Machine-learning estimates, not calculations

- monoclinic ZrO2, As_O-Ti_Zr pair: surrogate HSE06 neutral-state association energy 0.75 eV
- periclase (MgO), substitutional Ga on the Mg site immediately neighbouring one N atom in an interstitial position: ML-HSE06 binding energy associated with Ga_Mg(+1) + N_i(+1) → Ga_Mg–N_i(+2) -0.23 eV
- α-Al2O3, nearest-neighbour pair of an extra Na atom between lattice sites and substitutional Hf on the Al site: ML-HSE06 binding energy associated with Hf_Al(0) + Na_i(+1) → Hf_Al–Na_i(+1) 0.37 eV
- Hf0.5Zr0.5O2 in hafnia's polar orthorhombic form, with Hf and Zr in alternate (001) planes, complex of a single Hf vacancy and the N-on-O substitution at nearest-neighbour separation: ML-estimated HSE06 association energy for N_O(+1) + v_Hf(-1) → N_O–v_Hf(0) 4.47 eV
- monoclinic HfO2, rhenium replacing a hafnium atom paired with tungsten replacing a hafnium atom: ML-predicted HSE06 binding energy (positive if they attract) (Re_Hf(+2) + W_Hf(+2) → Re_Hf–W_Hf(+4)) -0.66 eV
- cuprite (Cu2O), Be on the Cu sublattice directly beside substitutional Mg on the Cu site: surrogate HSE06 binding energy for E_F pinned at the conduction band's bottom 0.35 eV
- silicon, nearest-neighbor pair of boron substituting for silicon and substitutional silver on the silicon sublattice: surrogate HSE06 binding energy (positive if they attract) (Fermi level at the conduction band's bottom) -0.11 eV
- cubic Y2O3 [Ia-3], 1NN complex of Ga occupying one Y site with C at an interstitial site: ML-predicted HSE06 binding energy (positive if they attract) (Ga_Y(0) + C_i(+1) → Ga_Y–C_i(+1)) 1.29 eV
- rutile TiO2, Na occupying one Ti site adjacent to C at an interstitial site: ML-HSE06 binding energy of the -3 complex 0.37 eV
- β-Si3N4, zinc in place of one silicon atom paired with a chromium interstitial: surrogate HSE06 E_B (neutral) 6.06 eV
- bixbyite In2O3, S on O's site next to interstitial Li: estimated HSE06 binding energy (positive if they attract) (Fermi level at the host's own trapped hole's level) -1.64 eV
- cubic BN, Ge_B-P_N complex: ML-HSE06 binding energy (positive if they attract) (Fermi level at mid-gap) -0.25 eV
- wurtzite ZnO, single Cl interstitial immediately neighbouring Cd at a site normally held by Zn: ML-estimated HSE06 E_B (neutral) 0.12 eV
- wurtzite AlN, Mn on Al's site next to interstitial Cr: estimated HSE06 binding energy in the neutral charge state 3.12 eV
- crystalline InGaZnO4, with Ga and Zn ordered in rows, nearest-neighbor pair of an oxygen vacancy and tantalum substituting for zinc: estimated HSE06 binding energy (Fermi level at mid-gap) -1.49 eV
- β-Ga2O3, complex of Si on the Ga site and a Fe_i interstitial: ML-HSE06 energy gain upon Si_Ga(+1) + Fe_i(+2) → Si_Ga–Fe_i(+3) -0.74 eV